Surrogate-model predictions

We ran estimated r²SCAN+rVV10 on Ca(111) on MoB(112) (α-MoB structure) (remark: this method has passed no lab check, and failed one on pairs that react) and found that its work of interfacial separation per unit area is 2.74 J/m2.

When PbZrO3(001) grown on CuGaO2(01-12) is calculated with estimated r²SCAN+rVV10, the interface separation energy is 1.68 J/m2.